| Formula | Symmetry | System | Theory | Remark | Result |
|---|---|---|---|---|---|
| a-Si17.6Hf12.9La3.4O66.1 | - | - | ML-r²SCAN+rVV10 | a learned potential made the glass | energy of formation -3.32 eV per atom |
| CsBaSnTaO6 (110) surface | F-43m | - | ML-r2SCAN meta-GGA | - | surface energy γ 1.21 J/m^2 |
| interface between TiAl(101) and aluminium diboride-type MgB2(10−11) | - | - | ML-r²SCAN+rVV10 | this method failed a lab check | work of separation 3.01 J/m^2 |
| Ba7CaSb32O88 | P312 | - | ML-HSE06 hybrid DFT | - | predicted E_gap 4.05 eV |
| Cu4Ni6GePt2Rh3 | C222 | - | ML-GGA-PBEsol | - | room-temperature resistivity 13.8 μΩ-cm |
| ScSe on AlGaN2(0001) | - | - | ML-r²SCAN with HSE06 band edges | this method failed a lab check | electron barrier height 1.35 eV |
| Cs3(SeO4)F | I4/mcm | - | ML-r²SCANh | without LO-TO splitting | highest phonon wavenumber at q = 0 (without LO–TO splitting) 853 cm^-1 |
| iron-cobalt-tantalum-chromium metallic glass (43 at.% Fe, 39 at.% Co, 11 at.% Ta and 7 at.% Cr) | - | - | ML-r2SCAN meta-GGA | a learned potential made the glass | energy of formation 0.12 eV per atom |
| Dy2CdTe4 | P21/m | vacancy on the Te sublattice (V_Te), Δμ at the growth limit of lowest defect ΔH_f | ML-r²SCAN with HSE06 band edges | further charges may be stable | defect formation energy at mid-gap 1.57 eV |
| C13H16O4S2 | P21 | (10-1) surface, from the bulk band edges | ML-r2SCAN meta-GGA | - | IP 5.64 eV |
| ZnHfTa2O8 | P2 | (11-1) surface | an ML model of the study of adsorption in HSE06 (starting from r²SCAN's structures) | - | CO adsorption energy (HSE06) -0.60 eV |
| β-(AlxGa1−x)2O3 (x = 0.625)–β-Al0.5In0.25Ga1.25O3 heterointerface on β-In0.5Ga1.5O3(010) | - | - | an ML model of a dielectric-dependent hybrid + spin-orbit coupling | this method failed a lab check | valence-band offset (β-Al1.25Ga0.75O3 minus β-Al0.5In0.25Ga1.25O3) -0.14 eV |